Estimated by a model fitted to DFT

[estimated r2SCAN+rVV10] P-3m1 ThCu2P2(0001) on P63mc CdS(10-10): work of separation = 0.9 J/m^2
[estimated r2SCAN+rVV10] IrGe (001) (Pnma) deposited on BaTiO3 (100) (P4mm) (remark: this method failed a lab check: work of separation): work of separation = 1.2 J/m^2
[estimated r2SCAN+rVV10] Cs (110) (Im-3m) deposited on GdNbO4 (010) (C2/c) (remark: this method failed a lab check: work of separation): work of separation = 0.8 J/m^2
[estimated r2SCAN+rVV10] R-3m PdCoO2(01-12) on F-43m InAs(110) (remark: this method failed a lab check: work of separation): work of separation = 1.2 J/m^2
[estimated r2SCAN+rVV10] Pm-3m SmRh(110) on Fm-3m ZrN(100): work of separation = 2.3 J/m^2
[estimated r2SCAN+rVV10] CaI2 (0001) (P-3m1) deposited on Sc2S3 (001) (Fddd): work of separation = 0.3 J/m^2
[estimated r2SCAN+rVV10] P42/nmc ZrO2(001) on I-42m Cu2ZnSiTe4(001): work of separation = 0.5 J/m^2
[estimated r2SCAN+rVV10] LaCu2 (10-10) (P6/mmm) deposited on LaInO3 (100) (Pnma) (remark: this method failed a lab check: work of separation): work of separation = 2.2 J/m^2
[estimated r2SCAN+rVV10] C2/m TaAs2(10-1) on Fm-3m TbN(100) (remark: this method failed a lab check: work of separation): work of separation = 1 J/m^2
[estimated r2SCAN+rVV10] Ti3InN (100) (Pm-3m) deposited on Li2CeP2 (10-11) (P-3m1) (remark: this method failed a lab check: work of separation): work of separation = 1.9 J/m^2
[estimated r2SCAN+rVV10] La (001)–MoSi2 (101) (molybdenum disilicide type) interface (remark: this method has passed no lab check, and failed one on pairs that react): work of separation = 3 J/m^2
[estimated r2SCAN+rVV10] W (111) (Pm-3n) deposited on CoSn2 (100) (I4/mcm): work of separation = 3.9 J/m^2